ML estimates for possibly hypothetical materials

[ML-r2SCAN] MoW on top of a-Al₂O₃ (remark: a learned potential made the glass): unrelaxed work of separation = 2.34 J/m²
[ML-r2SCAN] crystalline Y₃Nb on top of a-Al₂O₃ (remark: a learned potential made the glass): unrelaxed work of separation = 4.30 J/m²
[ML-r2SCAN] PtSi3 on amorphous SiO2 (remark: a learned potential made the glass): unrelaxed work of separation = 0.87 J/m²
[ML-r2SCAN] CrNi on amorphous ZrO2 (remark: a learned potential made the glass): unrelaxed work of separation = 2.56 J/m²
[ML-r2SCAN] crystalline MoCoN₂ on top of a-Al₂O₃, with 7 O/nm² at the interface (remark: a learned potential made the glass): unrelaxed work of separation = 2.49 J/m²
[ML-r2SCAN] Ag₃Tc on top of a-ZrO₂ (remark: a learned potential made the glass): unrelaxed work of separation = 0.60 J/m²
[ML-r2SCAN] CoTa on top of a-SiO₂ (remark: a learned potential made the glass): unrelaxed work of separation = 1.79 J/m²
[ML-r2SCAN] Hf3Mo on amorphous Al2O3 (remark: a learned potential made the glass): unrelaxed work of separation = 3.74 J/m²
[ML-r2SCAN] crystalline WPt on top of a-HfO₂, with 2 O/nm² at the interface (remark: a learned potential made the glass): unrelaxed work of separation = 2.94 J/m²
[ML-r2SCAN] TiY on top of a-Al₂O₃ (remark: a learned potential made the glass): unrelaxed work of separation = 3.85 J/m²
[ML-r2SCAN] crystalline LuW on top of a-Al₂O₃ (remark: a learned potential made the glass): unrelaxed work of separation = 4.01 J/m²
[ML-r2SCAN] MoSi₃ on top of a-Al₂O₃, with 7 O/nm² at the interface (remark: a learned potential made the glass): unrelaxed work of separation = 2.05 J/m²
[ML-r2SCAN] largely disordered W on top of a-ZrO₂ (remark: a learned potential made the glass): unrelaxed work of separation = 3.24 J/m²
[ML-r2SCAN] crystalline Hf₃VC₄ on top of a-HfO₂ (remark: a learned potential made the glass): unrelaxed work of separation = 1.94 J/m²
[ML-r2SCAN] crystalline Ru₃Ta on top of a-HfO₂, with 4.5 O/nm² at the interface (remark: a learned potential made the glass): unrelaxed work of separation = 2.73 J/m²
[ML-r2SCAN] crystalline Pt₃MoN₄ on top of a-ZrO₂ (remark: a learned potential made the glass): unrelaxed work of separation = 2.11 J/m²